Crystal  Space group  Theory  Result
Ru(101̄0) on top of PtGe₂(101)  -  ML-r2SCAN+rVV10  CPD 0.24 eV
Ca2Ti6O11N2  Cm  ML-r2SCAN shifted to the HSE06 gap  direct absorption onset at α = 10 μm⁻¹ 3.85 eV
SrTaRuSb  F-43m  ML-r2SCAN  hydrostatic bulk modulus 102 GPa
cubic K₃NbSe₄  P4̄3m  ML-r2SCAN  max. longitudinal piezo voltage constant g 270 mV m/N
CeYBiS3  C2/m  ML-r2SCAN  B/G 2.08
LiCsHPO3  C2  ML-r2SCAN+rVV10 and r2SCAN  maximum energy harvesting figure of merit 0.24 GPa
YAgSnTe3  Pnma  ML-HSE06  predicted smallest same-k valence-to-conduction gap with SOC 1.34 eV
rhombohedral BaNiZn₃O₈  R3̄m  ML-r2SCAN+U  vibrational zero-point energy 64.2 meV/atom